a film of ScGe on N-terminated diamond(100) was studied in ML-r2SCAN with HSE06 band edges (remark: this method failed a lab check), where its Schottky barrier Φ<sub>n</sub> equals 3.44 eV.
Within ML-r²SCAN, ZnBe<sub>2</sub>Ir<sub>2</sub> (P4/mbm, No. 127) is found to have a shear modulus of 97 GPa.
InNaO<sub>2</sub> (R-3m, No. 166) was studied in ML-r2SCAN+rVV10, where its average lattice thermal conductivity κ<sub>L</sub> at 300 K without isotope scattering (Boltzmann transport equation, r2SCAN) equals 12.0 W/mK.
melt-quenched amorphous silicon aluminum boron oxide (Al/(Si+Al+B) = 0.24, B/(Si+Al+B) = 0.23) was studied in ML-r2SCAN+rVV10 (remark: a learned potential made the glass), where its energy of formation equals -2.90 eV/atom.
Within ML-r2SCAN+rVV10, Ag(001) on top of CaWO<sub>4</sub>(112) (scheelite type) (remark: this method failed a lab check) is found to have a work of separation W<sub>sep</sub> of 0.55 J/m2.
Within ML-r2SCAN+rVV10, Sb(0001) on YF3(010) (β-YF3 structure) (remark: this method failed a lab check) is found to have a work of separation W<sub>sep</sub> of 0.21 J/m2.
Within ML-r2SCAN+rVV10, CaIn<sub>2</sub>P<sub>2</sub>(10-10) [P6<sub>3</sub>/mmc] with a Ta<sub>2</sub>Se<sub>3</sub>(10-1) [P2<sub>1</sub>/m] overlayer (remark: this method failed a lab check) is found to have a work of separation W<sub>sep</sub> of 0.44 J/m2.
Within ML-r2SCAN+U, PaMnF<sub>6</sub> (P-1, No. 2) (remark: without LO-TO splitting) is found to have a highest Γ-point phonon frequency of 527 cm-1.
Within ML-r²SCAN, Zn<sub>3</sub>CoC<sub>3</sub>N<sub>3</sub> (P3m1, No. 156) (remark: without LO-TO splitting) is found to have a highest Γ-point phonon frequency of 2200 cm-1.
K0.5Ag0.5NbO3/BaSnO3 on Sr0.5Pb0.5Zr0.5Sn0.5O3(001) was studied in an ML model of a dielectric-dependent hybrid + spin-orbit coupling (remark: this method failed a lab check), where its conduction band offset ΔE<sub>c</sub> (positive if lower in K<sub>0.5</sub>Ag<sub>0.5</sub>NbO<sub>3</sub>) equals -0.21 eV.
A neutral lithium monovacancy in GaLi<sub>3</sub>N<sub>2</sub> (Ibam, No. 72) (Li-rich) was studied in ML-r²SCAN, where its defect formation enthalpy ΔH<sub>f</sub> equals 2.45 eV.
SnRh<sub>5</sub>LaP<sub>2</sub> (P4/mmm, No. 123) was studied in ML-r²SCAN, where its shear modulus equals 72 GPa.
Ca2CoF6 (P21/c) was studied in ML-r2SCAN+U and HSE06, where its static dielectric constant equals 6.7.
Al<sub>6</sub>Co<sub>2</sub>BeO<sub>12</sub> (R-3m, No. 166) was studied in ML-r2SCAN+U+rVV10, where its bulk modulus K equals 222 GPa.
Within ML-HSE06 with spin-orbit coupling where it matters, averaged at 300 K, over all directions, Ba<sub>6</sub>Sb<sub>3</sub>As (P2<sub>1</sub>/c, No. 14) is found to have an average hole effective mass (HSE06) of 2.61 m_e.
Be<sub>2</sub>PbO<sub>6</sub> (P4<sub>2</sub>/mnm, No. 136) was studied in ML-HSE, where its formation energy from the elements equals -1.23 eV/atom.
Sn<sub>2</sub>GdNaCl<sub>8</sub> (P2/m, No. 10) was studied in ML-r2SCAN+rVV10, where its estimated energy band gap equals 2.73 eV.
Within ML-r²SCAN, TlSeO<sub>3</sub>F (P2<sub>1</sub>/c, No. 14) is found to have a m<sub>h</sub> of 3.6 m_e.
Within ML-r²SCAN, InAu<sub>3</sub>Y<sub>4</sub> (P4/mmm, No. 123) is found to have an electrical resistivity at 300 K of 37.2 micro-ohm cm.
La<sub>2</sub>B<sub>3</sub>RuGe<sub>4</sub> (P4mm, No. 99) was studied in ML-r²SCAN, where its formation energy from the elements equals -0.48 eV/atom.
RbLuSe<sub>2</sub>(0001) [R-3m] with a VH<sub>2</sub>(111) [Fm-3m] overlayer was studied in ML-r2SCAN+rVV10 (remark: this method failed a lab check), where its work of separation W<sub>sep</sub> equals 0.29 J/m2.
Within ML-HSE06 + spin-orbit coupling, an In<sub>0.0625</sub>Al<sub>0.9375</sub>Sb/Al<sub>0.375</sub>Ga<sub>0.625</sub>As<sub>0.4375</sub>Sb<sub>0.5625</sub> heterostructure, pseudomorphic on InP<sub>0.5625</sub>Sb<sub>0.4375</sub>(001) (remark: this method failed a lab check) is found to have a conduction band offset ΔE<sub>c</sub> (positive if lower in In<sub>0.0625</sub>Al<sub>0.9375</sub>Sb) of -0.61 eV.
Within ML-r2SCAN with HSE06 band edges, a thallium-on-potassium antisite defect in TlK<sub>3</sub>P<sub>2</sub> (Ibam, No. 72) (in the growth that favours it most) (remark: further charges may be stable) is found to have an energy of defect formation with the Fermi level at the gap centre of 0.61 eV.
F-43m BeTe(111)B on C2/c Pd5B2(11-1) was studied in ML-r2SCAN+rVV10 (remark: this method failed a lab check), where its work of separation W<sub>sep</sub> equals 2.03 J/m2.